| Compound | Symmetry | Theory | Elastic stiffness C12 [GPa] |
|---|---|---|---|
| Cu1 Nd1 Sb2 | No. 129 | ML-r²SCAN | 57 |
| Ag6 Au1 Ga1 | No. 123 | ML-r²SCAN | 89 |
| AcRhZnGe | R3m | ML-r²SCAN | 78 |
| F6 Mg1 Ti1 | No. 2 | ML-r²SCAN | -6 |
| Al2 Cr12 Fe6 Ga1 Si3 | No. 200 | ML-r²SCAN | 52 |
| Cu4 Ge2 Ti3 | No. 189 | ML-r²SCAN | 94 |
| Al1 B3 Cd2 F16 | No. 46 | ML-r²SCAN+rVV10 | 24 |
| Ag2 Au4 La1 Mg1 | No. 166 | ML-r²SCAN | 80 |